# Estimates from a network trained on simulations for materials that may not exist (not first-principles results)

Calculations on Ag6In4Ge3Te9Se3 (space group P21/m) with ML-r²SCAN+rVV10 yield a density of states effective mass of holes of 1.12 m0.
Calculations on Tc3Rb4K2B6O18 (space group P-1) with ML-r2SCAN yield a density of states effective mass of holes of 11.6 m0.
With ML-r2SCAN, we obtain for HgLiAgSiS4 (space group I-4) a density of states effective mass of holes of 3.18 m0.
With ML-r²SCAN+rVV10, we obtain for C7H18Br2Sr4OZrS (space group P-1) a density of states effective mass of holes of 8.2 m0.
Calculations on CaMgRuH6 (calcium magnesium ruthenium hydride) (space group F-43m) with ML-r2SCAN yield a density of states effective mass of holes of 34.1 m0.
With ML-r²SCAN+rVV10, we obtain for Zn2La4BaCsFrSe10 (space group C2/c) a density of states effective mass of holes of 1.77 m0.
With ML-r²SCAN+rVV10, we obtain for Al8Ga7Ag16LuS32 (space group I-4) a density of states effective mass of holes of 3.76 m0.
With ML-r²SCAN+U, we obtain for MnTlHP3O10 (space group C2/c) a density of states effective mass of holes of 4.4 m0.
Calculations on In4Te3 (indium telluride) (space group Pnnm) with ML-r2SCAN yield a density of states effective mass of holes of 0.53 m0.
With ML-r²SCAN+rVV10, we obtain for RbLi2N3H6 (space group Cmcm) a density of states effective mass of holes of 4.6 m0.
With ML-r2SCAN, we obtain for DySF (space group P4/nmm) a density of states effective mass of holes of 1.75 m0.
Calculations on B6H10 (space group Cmc21) with ML-r²SCAN+rVV10 yield a density of states effective mass of holes of 4.6 m0.
With ML-r²SCAN+rVV10, we obtain for InTlAs2Se6 (space group P-1) a density of states effective mass of holes of 2.31 m0.
Calculations on B4H2CsN3O4 (space group P21/c) with ML-r²SCAN+rVV10 yield a density of states effective mass of holes of 9.4 m0.
Calculations on Ag2As2O7 (space group C2/c) with ML-r2SCAN yield a density of states effective mass of holes of 6.1 m0.
Calculations on Ag2CeBiSe4 (silver cerium bismuth selenide) (space group P2/m) with ML-r²SCAN+rVV10 yield a density of states effective mass of holes of 7.8 m0.
Calculations on LiCN (space group Cc) with ML-r2SCAN yield a density of states effective mass of holes of 12.2 m0.
Calculations on Cs2Ba2UO6 (cesium barium uranium oxide) (space group C2/m) with ML-r2SCAN yield a density of states effective mass of holes of 5.9 m0.
Calculations on Ca2Ti3O8 (calcium titanium oxide) (space group C2/m) with ML-r²SCAN+U+rVV10 yield a density of states effective mass of holes of 5.1 m0.
With ML-r²SCAN+U, we obtain for K8Mn7F23 (space group R3m) a density of states effective mass of holes of 12.8 m0.
Calculations on As2CO3F3 (space group I4/m) with ML-r²SCAN+rVV10 yield a density of states effective mass of holes of 6.3 m0.
Calculations on HfGeS3 (space group Pnma) with ML-r2SCAN yield a density of states effective mass of holes of 1.90 m0.
With ML-r²SCAN+rVV10, we obtain for CsLiThBr6 (cesium lithium thorium bromide) (space group P-31c) a density of states effective mass of holes of 19.1 m0.
Calculations on Ni2ZrHfO6 (nickel zirconium hafnium oxide) (space group R3) with ML-r²SCAN+U yield a density of states effective mass of holes of 11.4 m0.